Approximate values: calculated results with some random noise added.

As for the In0.125Al0.1875Ga0.6875N/AlxGa1−xN (x = 0.125) heterojunction, strained to GaN (0001) (remark: this method failed a lab check: barrier for holes), the hole barrier from the first layer into the second with approximate HSE06 + spin-orbit coupling comes out at 0.34 eV.
For a system consisting of the ZnS1−xTex (x = 0.375)/ZnS0.5Se0.25Te0.25 heterojunction, strained to ZnSe (001), the approximate HSE06 + spin-orbit coupling hole barrier from the first layer into the second is about 0.30 eV.
Based on approximate HSE06 + spin-orbit coupling, the hole barrier from the first layer into the second for the InxGa1−xAs (x = 0.4375)/AlAs1−xSbx (x = 0.4375) heterojunction, strained to InP (001) is estimated at 0.16 eV.
With exchange and correlation described by approximate HSE06 + spin-orbit coupling, the hole barrier from the first layer into the second for Hg0.625Mg0.375S/ZnSe on GaAs(001) is -0.13 eV.
Modelling the PbTiO3/BaxSr1−xTiO3 (x = 0.5) heterojunction, strained to NdGaO3 (001) with approximate dielectric-dependent hybrid + spin-orbit coupling, one finds that the hole barrier from the first layer into the second is about 0.9 eV.
Note that the approximate dielectric-dependent hybrid + spin-orbit coupling hole barrier from the first layer into the second for the β-(AlxGa1−x)2O3 (x = 0.125)/β-AlGaO3 heterojunction, strained to β-Al0.25Ga1.75O3 (−201) (remark: this method failed a lab check: barrier for holes) is about 0.2 eV.
For the hole barrier from the first layer into the second of the ZnxCd1−xTe (x = 0.875)/ZnTe heterojunction, strained to GaSb (001), approximate HSE06 + spin-orbit coupling yields 0.13 eV.
[approximate HSE06 + spin-orbit coupling] The hole barrier from the first layer into the second for the GaSb/In0.5Ga0.5As0.75Sb0.25 heterojunction, strained to GaSb (001) is 0.38 eV.
[approximate HSE06 + spin-orbit coupling] The hole barrier from the first layer into the second for In0.8125Al0.125Ga0.0625Sb/In0.9375Al0.0625As0.3125Sb0.6875 on In0.75Ga0.25Sb(001) (remark: a layer has next to no gap) is about 0.16 eV.
For the LaAlxIn1−xO3 (x = 0.75)/SrHfxTi1−xO3 (x = 0.25) heterojunction, strained to LaAl0.75In0.25O3 (001), we find the approximate dielectric-dependent hybrid + spin-orbit coupling hole barrier from the first layer into the second to be about -0.1 eV.
Approximate HSE06 + spin-orbit coupling | InP/In0.125Al0.875As on InP(110) | hole barrier from the first layer into the second | 0.15 eV
With the approximate dielectric-dependent hybrid + spin-orbit coupling functional, the hole barrier from the first layer into the second for the LaInO3/BaZrO3 heterojunction, strained to BaZrO3 (001) works out to about 0.3 eV.
